Surrogate-model predictions

LiNbO2(0001) covered by AgAlSe2(103) by ML-predicted r²SCAN+rVV10 -> work of interfacial separation 0.62 J/m^2
MnPt(101) covered by tetragonal YSi2(001) by ML-predicted r²SCAN+rVV10 -> work of interfacial separation 2.96 J/m^2
CuAu(101) covered by Pd13Te3(100) by ML-predicted r²SCAN+rVV10 -> work of interfacial separation 2.67 J/m^2
As2SO6(001) covered by Ti5Te4(110) by ML-predicted r²SCAN+rVV10 (remark: this method failed a lab check: work of separation) -> work of interfacial separation 0.52 J/m^2
Li2CeN2(0001) covered by TiN(100) by ML-predicted r²SCAN+rVV10 (remark: this method failed a lab check: work of separation) -> work of interfacial separation 1.26 J/m^2
Cs2PbCl6(110) covered by LaMg2(110) by ML-predicted r²SCAN+rVV10 (remark: this method failed a lab check: work of separation) -> work of interfacial separation 2.56 J/m^2
P4/mmm TiAl(001) on Fm-3m SnTe(100) by ML-predicted r²SCAN+rVV10 (remark: this method failed a lab check: work of separation) -> work of interfacial separation 3.16 J/m^2
InTe(111) covered by Hf5Te4(100) by ML-predicted r²SCAN+rVV10 -> work of interfacial separation 0.86 J/m^2
Y2BiO2(101) covered by K(100) by ML-predicted r²SCAN+rVV10 -> work of interfacial separation 0.9 J/m^2
CaMg2Sb2(10-11) covered by LiTl(110) by ML-predicted r²SCAN+rVV10 (remark: this method failed a lab check: work of separation) -> work of interfacial separation 0.69 J/m^2
R-3m Bi3Se4(0001) on Pm-3n Nb3Pt(111) by ML-predicted r²SCAN+rVV10 -> work of interfacial separation 3.54 J/m^2
Ba2PdF6(100) covered by WSi2(001) by ML-predicted r²SCAN+rVV10 (remark: this method failed a lab check: work of separation) -> work of interfacial separation 1.78 J/m^2
Y2Ti2O7(110) covered by SrGd2O4(001) by ML-predicted r²SCAN+rVV10 -> work of interfacial separation 1.41 J/m^2
Pmmn Cu3Sn(100) on Fm-3m Li2O(111) by ML-predicted r²SCAN+rVV10 (remark: this method failed a lab check: work of separation) -> work of interfacial separation 0.53 J/m^2
R-3m KLaO2(0001) on Cc Cu2GeS3(010) by ML-predicted r²SCAN+rVV10 -> work of interfacial separation 0.35 J/m^2
Pm-3m PdCu3(110) on Pnma Ca3SiO(100) by ML-predicted r²SCAN+rVV10 (remark: this method failed a lab check: work of separation) -> work of interfacial separation 2.31 J/m^2
Ni(001) on andalusite-structured Al2SiO5(001) by ML-predicted r²SCAN+rVV10 (remark: this method failed a lab check: a work of adhesion's change between two substrates) -> work of separation (WoS) 1.2 J/m^2
Pm-3n Nb3Au(111) on Pnma PdGe(111) by ML-predicted r²SCAN+rVV10 -> work of interfacial separation 3.51 J/m^2
Ag2SiO3(001) covered by Ba2ZnAs2(010) by ML-predicted r²SCAN+rVV10 -> work of interfacial separation 1.86 J/m^2
SrN2O6(110) covered by KCl(110) by ML-predicted r²SCAN+rVV10 -> work of interfacial separation 0.28 J/m^2
MnAl(001) covered by Co2FeSi(110) by ML-predicted r²SCAN+rVV10 -> work of interfacial separation 3.93 J/m^2
Ir(111) covered by Ac(111) by ML-predicted r²SCAN+rVV10 -> work of interfacial separation 4.02 J/m^2
I4/mcm W5Si3(101) on P63/mmc BaNiO3(10-10) by ML-predicted r²SCAN+rVV10 (remark: this method failed a lab check: work of separation) -> work of interfacial separation 2.99 J/m^2
VFeSb(110) covered by CsPbCl3(110) by ML-predicted r²SCAN+rVV10 -> work of interfacial separation 1.14 J/m^2